| formula | symmetry | method | remark | predicted least direct gap with spin-orbit coupling [eV] |
|---|---|---|---|---|
| LiRaRhF6 | P312 | ML-DFT-HSE06 | - | 4.57 |
| MgCu2GeSe4 | I-4, No. 82 | ML-DFT-r2SCAN | - | 0.45 |
| scandium tantalate (ScTaO4) | Pmna, No. 53 | ML-DFT-r2SCAN | - | 4.10 |
| Ni3Nb2Se8 | Pbam, No. 55 | ML-DFT-r2SCAN | - | 0.51 |
| CsH2SI | Pmma, No. 51 | ML-r²SCAN+rVV10 | - | 4.12 |
| Ra5V3O12F | P63/m | ML-DFT-HSE06 | - | 5.63 |
| CsPbYCl6 | P312 | ML-DFT-HSE06 | - | 4.77 |
| Ba2TeO5 | Cm, No. 8 | ML-r²SCAN+rVV10 | - | 3.04 |
| Os3Re2Cr4I27 | R3, No. 146 | ML-DFT-HSE06 | - | 1.06 |
| wurtz-stannite CdAg2GeS4 | - | ML-GW (G₀W₀@r²SCAN) | - | 1.80 |
| Zn2Y2Se5 | I4/mmm, No. 139 | ML-DFT-HSE06 | - | 1.23 |
| neodymium niobate (NdNbO4) | C2/c, No. 15 | ML-DFT-HSE06 | 4f levels left out | 5.39 |
| SnMg4Se6 | Cc, No. 9 | ML-DFT-HSE06 | - | 2.45 |
| RbTlHgCl6 | P312 | ML-DFT-HSE06 | - | 3.44 |
| Pb8CdZn7Mg8Se32 | P-1, No. 2 | ML-r²SCAN+rVV10 | - | 0.92 |
| NbZrO4 | C2/m, No. 12 | ML-DFT-HSE06 | - | 1.35 |
| CdMgNa2Sb2 | Ibam, No. 72 | ML-DFT-HSE06 | - | 0.88 |
| RhBi2SbSe6 | R3 | ML-r²SCAN+rVV10 | - | 0.49 |
| CaBa3Po4 | Cmmm, No. 65 | ML-DFT-HSE06 | - | 1.36 |
| NbO2F | R3m | ML-DFT-HSE06 | - | 4.38 |
| Bi14O36S5 | C2, No. 5 | ML-DFT-r2SCAN | - | 3.04 |
| Ba2MgBiAs | Cmc21 | ML-r²SCAN+rVV10 | - | 0.70 |
| In2AuAgS4 | I-4, No. 82 | ML-DFT-HSE06 | - | 0.81 |
| WIn6Se12 | R-3, No. 148 | ML-GW (G₀W₀@r²SCAN) | - | 1.10 |